Estimated by a model fitted to DFT

{"compound": "Fd-3m PrMg2(110) on Pnma NiGe(101)", "method": "ML-predicted r²SCAN+rVV10", "work of separation W_sep [J m⁻²]": 2.62}
{"compound": "film of fcc Pd(110) on rhombohedral PtTe(0001)", "method": "ML-predicted r²SCAN+rVV10", "work of separation W_sep [J m⁻²]": 2.17}
{"compound": "film of β-Mo2N(100) on cubic Yb(110)", "method": "ML-predicted r²SCAN+rVV10", "work of separation W_sep [J m⁻²]": 2.04}
{"compound": "Cmcm BaZnOS(011) on I4/mmm Pr2O2Te(101)", "method": "ML-predicted r²SCAN+rVV10", "work of separation W_sep [J m⁻²]": 1.26}
{"compound": "film of δ-NbN(100) on defect chalcopyrite ZnIn2Te4(001)", "method": "ML-predicted r²SCAN+rVV10", "remark": "this method failed a lab check: work of separation", "work of separation W_sep [J m⁻²]": 1.23}
{"compound": "film of tetragonal AuI(001) on trigonal SnS2(0001)", "method": "ML-predicted r²SCAN+rVV10", "work of separation W_sep [J m⁻²]": 0.22}
{"compound": "film of tetragonal Ta5Si3(101) on monoclinic Ta6S(001)", "method": "ML-predicted r²SCAN+rVV10", "work of separation W_sep [J m⁻²]": 4.8}
{"compound": "film of bcc Na(110) on orthorhombic Cr3C2(100)", "method": "ML-predicted r²SCAN+rVV10", "work of separation W_sep [J m⁻²]": 1.39}